Machine-learning estimates, not calculations

compound & method & remark & work of separation [J/m²] \\
\hline
fcc Cu(100) grown on cubic Nb$_{3}$Al$_{2}$C(100) & surrogate r2SCAN+rVV10 & - & 3.5 \\
WC-terminated ζ-Fe2N-structured W$_{2}$C(110)/Pt(111) interface & surrogate r2SCAN+rVV10 & this method has passed no lab check, and failed one on pairs that react & 4.62 \\
Pm-3m NdZn(100) on P42/nmc HfO2(101) & surrogate r2SCAN+rVV10 & this method failed a lab check: work of separation & 1.55 \\
cubic LaRu$_{2}$(100) grown on tetragonal BaSe$_{3}$(001) & surrogate r2SCAN+rVV10 & this method failed a lab check: work of separation & 2.7 \\